Ru3Nb on amorphous HfSiO4 was studied in ML-r2SCAN meta-GGA (remark: a learned potential made the glass), where its work of adhesion Wad for rigid separation equals 1.4 J/m2. amorphous 81.7ZnO-10.1In2O3-8.3Al2O3 (mol%) was studied in ML-r2SCAN+rVV10 (remark: a learned potential made the glass), where its formation energy relative to the pure elements equals -1.8 eV atom⁻¹. Zn3Hf2O7 [Cmc2_1] was studied in ML-r2SCAN meta-GGA, where its κL (avg., isotopically pure, 300 K, r2SCAN-BTE) equals 4 W/(m K). Cl in the Al matrix (T = 550 K) was studied in ML-r2SCAN meta-GGA, where its Gibbs energy of GB segregation equals -1.4 eV. an Al0.9375Ga0.0625As0.1875P0.8125/Al0.25Ga0.75As0.1875P0.8125 heterostructure, coherently strained to (110)-oriented ZnS was studied in ML-HSE06 + spin-orbit coupling (remark: this method failed a lab check), where its conduction band offset of Al0.25Ga0.75As0.1875P0.8125 with respect to Al0.9375Ga0.0625As0.1875P0.8125 equals 0.4 eV. Ca2SnO4(010)/ZnP2(001) was studied in ML-r2SCAN+rVV10 with HSE06 band edges, where its valence band offset of Ca2SnO4 with respect to ZnP2 equals -2.2 eV. LaCu2Al2 [P4/nmm] was studied in ML-r2SCAN meta-GGA, where its intraband plasma frequency equals 4.6 eV. Within ML-r2SCAN meta-GGA, the (10-17) surface of LaPtCu2 [R3m] is found to have a surface energy σ of 1.2 J/m2. K3OI(110)/ZnCN2(100) was studied in ML-r2SCAN+rVV10 with HSE06 band edges, where its valence band offset of K3OI with respect to ZnCN2 equals 2.6 eV. Ga3C on amorphous ZrO2 was studied in ML-r2SCAN meta-GGA (remark: a learned potential made the glass), where its work of adhesion Wad for rigid separation equals 1.1 J/m2. The (001) surface of ThPTe [P4/nmm] was studied in ML-r2SCAN meta-GGA, where its surface energy σ equals 0.1 J/m2. Within ML-r2SCAN, quasi-harmonic to first order, BeSiPdPt5Rh3 [Aea2] is found to have a mean linear thermal expansion coefficient at room temperature from r2SCAN of 9 ×10⁻⁶ K⁻¹. In(101) on TiO2-ended SrTiO3(001) (cubic perovskite structure) was studied in ML-r2SCAN+rVV10 (remark: this method failed a lab check), where its work of interfacial separation per unit area equals 0.7 J/m2. amorphous 32.3ZnO-32.3HfO2-28MgO-7.5Y2O3 (mol%) was studied in ML-r2SCAN+rVV10 (remark: a learned potential made the glass), where its Young's modulus E equals 120 GPa. V_O× in Y2Sc4Ti12ZnO2 [Fd-3m] (O-rich) was studied in ML-r2SCAN meta-GGA, where its defect formation enthalpy ΔHf equals 6.6 eV. GdGa2H3O3 [Pnma] was studied in ML-HSE06 hybrid DFT, where its estimated band-gap energy equals 4.6 eV. Within ML-r2SCAN+rVV10, Ba2Sn2Bi [P4/mbm] is found to have an intraband plasma frequency of 2.8 eV. The (100) face of ordered GaSb0.25As0.75 [P-43m] (from the bulk band edges) was studied in ML-HSE06 hybrid DFT, where its ionization potential equals 4.9 eV. Within ML-DD-RSH-CAM, Ni on S's site in BaLaNiS3 [Cmcm] (remark: further charges may be stable) is found to have a (+/0) thermodynamic transition level above the valence band edge of 1.4 eV. LiNiAlO4 [P4122] was studied in ML-r2SCAN meta-GGA, where its clamped-ion dielectric permittivity ε(∞) equals 5.5. Te3Pd8 [C2/m] was studied in ML-r2SCAN meta-GGA, where its elastic shear modulus equals 26 GPa. Al3Sc(111) on ZrO2(110) (polar orthorhombic hafnia structure) was studied in ML-r2SCAN+rVV10 with HSE06 band edges, where its Ec − EF at the interface equals 1.4 eV. Within ML-r2SCAN meta-GGA, Sc3MgRh4 [Im-3m] is found to have a K0 of 147 GPa. Within ML-r2SCAN+rVV10, Ca4Sb2S [Fd-3m] is found to have a me* of 0.5 m_e. Within ML-r2SCAN+rVV10, CrThS3 [Pnma] (at 300 K) is found to have an isotopically pure lattice thermal conductivity of 1.8 W/(m K). Sn2GeSr6 [P2_12_12_1] was studied in ML-r2SCAN+rVV10, where its estimated band-gap energy equals 0.6 eV. Within ML-r2SCAN meta-GGA, Ba2Sr3Ca7 [P2/m] is found to have an estimated band-gap energy of 0.0 eV. Within ML-r2SCAN+rVV10, amorphous 65La2O3-35B2O3 (mol%) (remark: a learned potential made the glass) is found to have a ρ of 5.4 g/cm3. Ti4Ba3Ni9 [P-6m2] was studied in ML-r2SCAN meta-GGA, where its K0 equals 75 GPa. C8H14SrO12 [P-1] was studied in ML-r2SCAN+U+rVV10, where its effective hole mass equals 10 m_e. the monolayer PtSe2/Zn(10-10) interface was studied in ML-r2SCAN+rVV10 with HSE06 band edges (remark: this method failed a lab check), where its Ec − EF at the interface equals 0.7 eV. TiN(001) on LaAlO3(10−14) (rhombohedral perovskite type) was studied in ML-r2SCAN+rVV10 (remark: this method failed a lab check), where its work of interfacial separation per unit area equals 1.1 J/m2.